compound  space group  method  bulk modulus [GPa]
tetragonal La5MgCu4  P4/mmm, No. 123  ML-r²SCAN  48